Estimated by a model fitted to DFT

Calculations on the V_O-Se_O complex in o-HfO₂ in Pca2₁ with ML-predicted hybrid DFT (HSE06) yield a binding energy (positive if they attract) (Se_O(0) + v_O(+2) → Se_O–v_O(+2)) of 1.23 eV.

With estimated hybrid DFT (HSE06), we obtain for As on Ga's site next to C on N's site in wurtzite GaN in P63mc a binding energy (positive if they attract) (As_Ga(0) + C_N(-1) → As_Ga–C_N(-1)) of 0.7 eV.

Calculations on S on Si's site next to interstitial N in 4H-SiC in P63mc with ML-estimated hybrid DFT (HSE06) yield a binding energy (positive if they attract) (S_Si(0) + N_i(-1) → S_Si–N_i(-1)) of 1.49 eV.

With ML-estimated hybrid DFT (HSE06), we obtain for the Mg_Al-As_N complex in w-AlN a binding energy (positive if they attract) (As_N(+2) + Mg_Al(0) → As_N–Mg_Al(+2)) of 2.02 eV.

With estimated hybrid DFT (HSE06), we obtain for La on Al's site next to interstitial Na in alpha-Al2O3 in R-3c a binding energy (positive if they attract) (La_Al(0) + Na_i(+1) → La_Al–Na_i(+1)) of 0.23 eV.